| crystal | space group | system | method | remark | result |
|---|---|---|---|---|---|
| P63/mcm Hf5Al3N(10-10) on R-3m CdCl2(0001) | - | - | ML-r2SCAN+rVV10 with HSE06 band edges | this method failed a lab check | electron barrier height 0.50 eV |
| PbPO3F | P21/c | F and O on each other's sites, charge: 0 | ML-r2SCAN+rVV10 | - | ΔE for site exchange of a nearby atom pair 0.97 eV |